Crystal & Symmetry & System & Method & Remark & Result \\
\hline
WMoF$_{12}$ & P$\bar{1}$, No. 2 & - & ML-r2SCAN & - & optical dielectric constant calculated with r2SCAN 2.37 \\
AlSb (001) covered by TaCr$_2$ & - & - & ML-r2SCAN with HSE06 band edges & this method failed a lab check & φ$_{Bn}$ 1.03 eV \\
CaF$_2$ (111)/Zn (0001) interface & - & - & ML-r2SCAN+rVV10 & this method failed a lab check & interface separation energy 0.33 J/m² \\
RuPS & P2$_1$/c, No. 14 & Vac$_{\mathrm{S}}$ defect & ML-HSE06 & further charges may be stable & E(+/0) - E$_{VBM}$ 0.52 eV \\
a-SiO$_2$ with a Mg$_3$Ga metal gate & - & - & ML-r2SCAN & a learned potential made the glass & unrelaxed W$_{sep}$ 1.05 J/m² \\
RbMg2GeI5 & Immm & - & ML-r2SCAN & - & effective hole mass 0.44 mₑ \\
Nb$_6$AlN$_3$ & P6$_3$/mmc, No. 194 & - & ML-r2SCAN & - & bulk modulus 233 GPa \\
TaGd$_2$PO$_8$ & R3, No. 146 & - & ML-HSEsol & - & optical permittivity ε$_{opt}$ 3.72 \\
a-Al$_2$O$_3$ with a Cu$_3$Pt metal gate & - & - & ML-r2SCAN & a learned potential made the glass & unrelaxed W$_{sep}$ 1.28 J/m² \\
HfCu$_2$K$_2$S$_4$ & C2/m, No. 12 & - & ML-r2SCAN+rVV10 & - & bulk modulus 53 GPa \\
Fe$_3$Ti$_3$Ge$_2$Si & P$\bar{6}$2m, No. 189 & - & ML-r2SCAN & - & electrical resistivity at 300 K 81 micro-ohm cm \\
CoBe11Al & Imm2 & (010) surface & ML-r2SCAN & - & WF 4.71 eV \\
O-terminated diamond (001) covered by ScGa & - & - & ML-r2SCAN with HSE06 band edges & this method failed a lab check & φ$_{Bn}$ 3.37 eV \\
AsSeCl & P21/c & - & ML-HSE06 & - & estimated E$_{gap}$ 2.44 eV \\
LaZn4 on 3C-SiC(001) & - & - & ML-r2SCAN with HSE06 band edges & this method failed a lab check & φ$_{Bn}$ 0.48 eV \\
Fd-3m Bi2Sn2O7(110) on Cmc21 HfGeTe4(010) & - & - & ML-r2SCAN+rVV10 & this method failed a lab check & work of separation per unit area 0.21 J/m² \\
AlAs0.625Sb0.375/In0.625Ga0.375As0.8125Sb0.1875 on InP(001) & - & - & ML-HSE06 with spin–orbit coupling & this method failed a lab check & conduction band step from AlAs$_{0.625}$Sb$_{0.375}$ to In$_{0.625}$Ga$_{0.375}$As$_{0.8125}$Sb$_{0.1875}$ -0.83 eV \\
zinc sulfide & F$\bar{4}$3m, No. 216 & S$_{\mathrm{i}}$ defect, in the growth regime where the defect forms most readily & ML-r2SCAN+rVV10 with HSE06 band edges & further charges may be stable & formation energy (E$_F$ = E$_g$/2) 2.52 eV \\
Sc2Fe3Si5 & P4/mnc & (101) surface & ML-r2SCAN & - & surface energy γ 1.85 J/m² \\
F-43m BP(110) on P63/mmc WSe2(0001) & - & - & ML-r2SCAN+rVV10 with HSE06 band edges & - & valence band step from WSe$_2$ to BP -0.75 eV \\
Ag$_2$CrNi$_2$ & Cmc2$_1$, No. 36 & - & ML-r2SCAN & - & estimated E$_{gap}$ 0.00 eV \\
Cu$_2$Ge$_2$O$_5$ & Cmmm, No. 65 & (151)-oriented surface & ML-r2SCAN & - & E$_{vac}$ − E$_{VBM}$ 5.39 eV \\
AgZr on amorphous SiO2 & - & - & ML-r2SCAN & a learned potential made the glass; this method failed a lab check & eWF 3.83 eV \\
bilayer of HfGeS$_4$ & - & - & ML-r2SCAN+rVV10 & this method failed a lab check & separation energy per unit area 0.278 J/m² \\
β-AlGaO3/β-Ga2O3 on β-In0.25Ga1.75O3(010) & - & - & an ML model of a dielectric-dependent hybrid with spin–orbit coupling & this method failed a lab check & conduction band step from β-AlGaO$_3$ to β-Ga$_2$O$_3$ -1.02 eV \\
Sn in Rh at 850 K & - & - & ML-r2SCAN & - & free energy of solute segregation to grain boundaries -0.52 eV \\
Ti$_4$O$_5$ & I4/m, No. 87 & (130)-oriented surface & ML-r2SCAN & - & WF 2.17 eV \\
zirconium hydrogen phosphate & I4$_1$cd, No. 110 & - & ML-HSE06 & - & optical permittivity ε$_{opt}$ 2.61 \\
zinc aluminate & Fd$\bar{3}$m, No. 227 & Li$_{\mathrm{Zn}}$ defect & ML-DD-RSH-CAM & further charges may be stable & E(0/-) - E$_{VBM}$ 2.06 eV \\
GaAlSe3 & Cmc21 & - & ML-r2SCAN+rVV10 & - & effective hole mass 0.88 mₑ \\
BaCo2Sn2 & Fddd & (101) surface & ML-r2SCAN & - & WF 3.41 eV \\
interface of In$_{0.3125}$Ga$_{0.6875}$As$_{0.6875}$P$_{0.3125}$ with AlAs$_{0.4375}$P$_{0.1875}$Sb$_{0.375}$, pseudomorphic on InAs$_{0.1875}$P$_{0.8125}$(001) & - & - & ML-HSE06 with spin–orbit coupling & this method failed a lab check & valence band step from AlAs$_{0.4375}$P$_{0.1875}$Sb$_{0.375}$ to In$_{0.3125}$Ga$_{0.6875}$As$_{0.6875}$P$_{0.3125}$ 0.14 eV \\